These calculated values have been blurred a little, so none is exact

{"formula": "α-Al2O3", "case": "nearest-neighbor pair of a N_O substitution and Ga at an Al site", "xc": "approximate HSE06", "remark": "Ga_Al–N_O(+4) may not be converged; N_O(+4) may not be converged", "pair binding energy at total charge +4 [eV]": 0.37}
{"formula": "diamond", "case": "P on C's site next to interstitial C", "xc": "approximate HSE06", "stabilization energy of the pair in P_C(+1) + C_i(+1) → P_C–C_i(+2) [eV]": 0.14}
{"formula": "4H-carborundum", "case": "pair made of a Si-site vacancy and substitutional vanadium on the Si site", "xc": "approximate HSE06", "remark": "vanadium_Si–v_Si(-4) may not be converged; vanadium_Si–v_Si can rearrange into a lower defect; v_Si(-4) may not be converged; v_Si can rearrange into a lower defect", "binding energy (positive if they attract) (Fermi level at the conduction band's bottom) [eV]": 0.08}
{"formula": "wurtzite ZnO", "case": "Li on Zn's site next to Li on Zn's site", "xc": "approximate HSE06", "remark": "a level of Li_Zn(0) may be missing; Li_Zn probably holds its hole too weakly here", "equilibrium binding energy at the valence band's top [eV]": 0.45}
{"formula": "monoclinic Ga2O3", "case": "Hf on Ga's site next to N on O's site", "xc": "approximate HSE06", "defect-pair binding energy for Hf_Ga(+1) + N_O(+2) → Hf_Ga–N_O(+3) [eV]": -0.94}
{"formula": "polar orthorhombic HfO2", "case": "interstitial O next to a single H interstitial", "xc": "approximate HSE06", "binding energy of the complex formed via H_i(-1) + O_i(-2) → H_i–O_i(-3) [eV]": 0.65}
{"formula": "B1 MgO", "case": "B substituting for Mg next to substitutional Na on the Mg sublattice", "xc": "approximate HSE06", "pair binding energy at total charge -1 [eV]": 0.26}
{"formula": "zinc-blende AlAs", "case": "Al vacancy and one C atom in place of a host As atom on neighbouring sites", "xc": "approximate HSE06", "remark": "C_As–v_Al can rearrange into a lower defect; v_Al can rearrange into a lower defect", "binding energy of the pair in charge state -2 [eV]": -0.8}
{"formula": "β-Si3N4", "case": "1NN complex of P occupying one Si site with Mg substituting for Si", "xc": "approximate HSE06", "binding energy associated with Mg_Si(-1) + P_Si(+1) → Mg_Si–P_Si(0) [eV]": 0.91}
{"formula": "rutile GeO2", "sg": "P42/mnm", "case": "complex of substitutional Ga on the Ge site and the Ga_Ge substitutional defect at nearest-neighbour separation", "xc": "approximate HSE06", "binding energy (attraction positive) for Ga_Ge(0) + Ga_Ge(0) → Ga_Ge–Ga_Ge(0) [eV]": 0.6}
{"formula": "diamond-cubic Ge", "sg": "Fd-3m", "case": "complex of Al on the Ge sublattice and B on the Ge sublattice at nearest-neighbour separation", "xc": "approximate HSE06", "binding energy (attraction positive) for Al_Ge(-1) + B_Ge(-1) → Al_Ge–B_Ge(-2) [eV]": 0.21}
{"formula": "w-AlN", "case": "complex of substitutional zinc on the aluminum sublattice and a V_Al vacancy", "xc": "approximate HSE06", "remark": "Zn_Al–v_Al(+1) can rearrange into a lower defect; Zn_Al–v_Al can rearrange into a lower defect; v_Al can rearrange into a lower defect", "binding energy for E_F pinned at the valence band's top [eV]": -0.08}
{"formula": "hexagonal La2O3", "case": "V_La-H_i complex", "xc": "approximate HSE06", "remark": "the host may rearrange around v_La–H_i(0); the host may rearrange around v_La(-1)", "binding energy for v_La(-1) + H_i(+1) → v_La–H_i(0) [eV]": 1.65}
{"formula": "silicon", "case": "nearest-neighbour pair of substitutional Zn on the Si site and a single O interstitial", "xc": "approximate HSE06", "binding energy (positive if they attract) (Zn_Si(-2) + O_i(0) → Zn_Si–O_i(-2)) [eV]": -0.33}
{"formula": "HfZrO4", "sg": "Pc", "case": "Si on Hf's site next to W on Hf's site, an ordered alloy", "xc": "approximate HSE06", "binding energy (positive if they attract) (Si_Hf(0) + W_Hf(+1) → Si_Hf–W_Hf(+1)) [eV]": 0.11}
{"formula": "monoclinic ZrO2", "case": "Nb occupying one Zr site as a nearest neighbour of the N-on-O substitution", "xc": "approximate HSE06", "binding energy with pair and constituents neutral [eV]": 2.67}
{"formula": "bixbyite In2O3", "case": "C_O-Hf_In complex", "xc": "approximate HSE06", "binding energy when E_F lies at the conduction band's bottom [eV]": -0.22}
{"formula": "α-GaN", "case": "1NN complex of Zn on the Ga sublattice with O occupying one N site", "xc": "approximate HSE06", "binding energy (positive if they attract) (O_N(+1) + Zn_Ga(-1) → O_N–Zn_Ga(0)) [eV]": 0.7}